Estimated by a model fitted to DFT

Within estimated hybrid DFT (HSE06), Coᵢ diffusion in hexagonal boron nitride (q = 0) is found to have a migration barrier of 0.13 eV.
Within ML-DFT (r2SCAN), gallium-vacancy-assisted migration of gallium-site zirconium in zinc-blende gallium(III) phosphide (q = -2) is found to have a migration barrier of 2.16 eV.